Values estimated by a neural network for real and hypothetical materials

Calculations on amorphous Ta0.46Al0.36Si0.18O2.05 with an ML model of a learned potential yield a density ρ of 4.88 g/cm3.

With ML-r²SCAN+rVV10, we obtain for BaAgAs (I41md) (temperature: 300) a r2SCAN-BTE orientationally averaged lattice thermal conductivity at 300 K in the isotopically pure limit of 1.89 W/mK.

Calculations on AlZr3Cd2Te3 (Pmmn) with ML-r²SCAN+rVV10 yield a bulk modulus B of 80 GPa.

Calculations on HfZrCo4Si2 (P-1) with ML-DFT (r2SCAN) yield an E_form of -0.54 eV/atom.

Calculations on the BaCdSbP(001) surface (Pmm2) with ML-r²SCAN+rVV10 yield a vacuum work function of 3.07 eV.

Calculations on Bi3Se4 (0001) (R-3m)/W (110) (Im-3m) with ML-r²SCAN+rVV10 (remark: this method failed a lab check) yield an ideal work of separation of 2.71 J/m^2.

With ML-r²SCAN with HSE06 band edges, we obtain for interstitial H in Al2Ge2O7 (C2/c) (in the growth that favours it most) (remark: further charges may be stable) a defect formation enthalpy with the Fermi energy at midgap of 0.43 eV.

With an ML model of a dielectric-dependent hybrid + SOC, we obtain for the β-(Al0.625Ga0.375)2O3–β-(Al0.75In0.25)2O3 heterointerface, (010) orientation, at the in-plane lattice constant of β-Al1.25Ga0.75O3 (remark: this method failed a lab check) a VBO (first layer relative to the second layer) of 0.14 eV.